# Predictions of a model fitted to DFT for known or invented materials

ordered Mg0.75Hg0.25Se (space group P-43m, #215), C_Se / ML-r2SCAN+rVV10 with HSE06 band edges (remark: further charges may be stable) / transition level above valence band (0/-1): 1.36 eV
AgCa2Si3O8(OH) (space group P-1), interstitial Si / ML-HSE06 (remark: further charges may be stable) / transition level above valence band (0/-1): 3.35 eV
kiddcreekite (Cu6SnWS8), Ni_Sn / ML-r2SCAN with HSE06 band edges (remark: further charges may be stable) / transition level above valence band (0/-1): 0.82 eV
ordered Mg0.5Zn0.5S (space group P-4m2, #115), Cs_S / ML-HSE06 (remark: further charges may be stable) / transition level above valence band (0/-1): 3.29 eV
SbP3N6 (space group P-43m, #215), V_P / ML-r2SCAN+rVV10 with HSE06 band edges (remark: further charges may be stable) / transition level above valence band (0/-1): 1.59 eV
Y2SiO5 (space group P21/c), Fe on Y's site / ML-HSE06 (remark: further charges may be stable) / transition level above valence band (0/-1): 2.87 eV
TiO2 (space group P21/c, #14), V_O / ML-DD-RSH-CAM (remark: further charges may be stable) / transition level above valence band (0/-1): 3.98 eV
MoS2 (space group P63/mmc, #194), In_Mo / ML-r2SCAN+rVV10 with HSE06 band edges (remark: further charges may be stable) / transition level above valence band (0/-1): 0.41 eV